Estimates for ideal, clean interfaces

With surrogate r²SCAN+rVV10, we obtain for CsF(100) on AgIn5Se8(001) an interfacial work of separation of 0.32 J/m².
Calculations on P63/mmc Zr(10-10) on Immm Na2PtO2(011) with surrogate r²SCAN+rVV10 (remark: this method failed a lab check: work of separation) yield an interfacial work of separation of 2.1 J/m².